These calculated values have been blurred a little, so none is exact

crystal & space group & case & method & diffusion barrier (in all three dimensions) [eV] \\
\hline
ZnSe & F-43m & Mo migration by the interstitial mechanism, zinc-blende, charge +3, unpaired electrons: 3 & approximate HSE06 & 1.32 \\